formula & functional & interface dipole (ID) [eV] \\
\hline
cubic Cu3TaSe4(100) on a cubic C(110) substrate & ML-r²SCAN+rVV10 & -0.74 \\
P4/nmm LiOH(001) on R-3m KLaO2(10-14) & ML-r²SCAN+rVV10 & -0.45 \\
hexagonal TaB2(0001) on a trigonal BaSb2O6(10-11) substrate & ML-r²SCAN+rVV10 & 0.57 \\
R-3c Al6Ge5(11-20) on Fm-3m CaO(100) & ML-r²SCAN+rVV10 & 3.08 \\
orthorhombic BaZnOS(010) on a tetragonal ZnSiAs2(100) substrate, lattice match 4 & ML-r²SCAN+rVV10 & -0.77 \\
rhombohedral Bi3Se4(0001) on a tetragonal CsAgO(110) substrate, lattice match 2 & ML-r²SCAN+rVV10 & 1.78 \\
orthorhombic SrSi6N8(010) on a chalcopyrite CaGeN2(100) substrate & ML-r²SCAN+rVV10 & 1.15 \\
P63/mmc ScAl3C3(0001) on P63/mmc MoS2(0001) & ML-r²SCAN+rVV10 & -2.38 \\